# Surrogate-model predictions for known or invented materials (not calculations)

tetragonal BaZrN₂ (001) deposited on orthorhombic PtF₄ (100) by ML-r²SCAN+rVV10 (remark: this method failed a lab check) → work of separation per unit area 2.21 J/m2